| Compound | Symmetry | System | Method | Remark | Result |
|---|---|---|---|---|---|
| W(110) bonded to Ti-terminated CaTiO₃(010) | - | - | ML-r2SCAN+rVV10 with HSE06 band edges | - | electron barrier 0.34 eV |
| ordered Mo₂.₂₅W₀.₇₅Ir₃C | Fd3̄m | - | ML-r2SCAN | without LO-TO splitting | highest zone-center phonon 550 cm⁻¹ |
| K2BaO2 | R-3m | interstitial K, in the growth that favours it most | ML-r2SCAN with HSE06 band edges | further charges may be stable | formation energy with Fermi level in mid gap 1.19 eV |
| Zn₃Co₃W₄S₁₁Cl₃F₆ | P2₁ | - | ML-r2SCAN+rVV10 | - | formation energy -1.33 eV per atom |